{"formula": "V2AlC on top of Ge(111)", "xc": "ML-r2SCAN with HSE06 band edges", "remark": "this method failed a lab check", "Schottky barrier Φn [eV]": 0.56}
{"formula": "PtPb4 on top of Si(100)", "xc": "ML-r2SCAN with HSE06 band edges", "remark": "this method failed a lab check", "Schottky barrier Φn [eV]": 0.65}
{"formula": "ZrC on top of SiGe(100)", "xc": "ML-r2SCAN with HSE06 band edges", "remark": "this method failed a lab check", "Schottky barrier Φn [eV]": 0.53}
{"formula": "PtGe2 on top of Si(100), with segregated Sr", "xc": "ML-r2SCAN with HSE06 band edges", "remark": "this method failed a lab check", "Schottky barrier Φn [eV]": 0.45}
{"formula": "ScNiSi on top of Ge(110)", "xc": "ML-r2SCAN with HSE06 band edges", "remark": "this method failed a lab check", "Schottky barrier Φn [eV]": 0.43}
{"formula": "LaIr2 on top of InP(100)", "xc": "ML-r2SCAN with HSE06 band edges", "remark": "this method failed a lab check", "Schottky barrier Φn [eV]": 0.14}
{"formula": "YAs on top of 3C-SiC(100)", "xc": "ML-r2SCAN with HSE06 band edges", "remark": "this method failed a lab check", "Schottky barrier Φn [eV]": 0.55}
{"formula": "Sc5Si3 on SiGe(110)", "xc": "ML-r2SCAN with HSE06 band edges", "remark": "this method failed a lab check", "Schottky barrier Φn [eV]": 0.48}